Estimated by a model fitted to DFT

Crystal	Functional	Remark	Work of separation per unit area [J m⁻²]
hexagonal PdTe (10$\bar{1}$0)/orthorhombic Fe$_{3}$Al$_{2}$Si$_{4}$ (010)	surrogate r2SCAN+rVV10	-	2.4
tetragonal BaNb$_{4}$O$_{6}$ (100)/CaCu5-type ThIr$_{5}$ (10$\bar{1}$0)	surrogate r2SCAN+rVV10	-	3.7
hexagonal TaB$_{2}$ (10$\bar{1}$2)/bcc Li (110)	surrogate r2SCAN+rVV10	-	2.6
Fddd TiSi2(111) on P6/mmm LaCu2(0001)	surrogate r2SCAN+rVV10	-	2.9
Pbam Y4C5(010) on Cc Cu2GeS3(010)	surrogate r2SCAN+rVV10	this method failed a lab check: work of separation	2.1
P42/mnm Ti2N(110) on R-3m Y2C(0001)	surrogate r2SCAN+rVV10	-	2.3
Fm-3m Rh2P(110) on Im-3m Cr(110)	surrogate r2SCAN+rVV10	-	4.2
tetragonal PdHg (110)/B2 TbMg (110)	surrogate r2SCAN+rVV10	-	2.4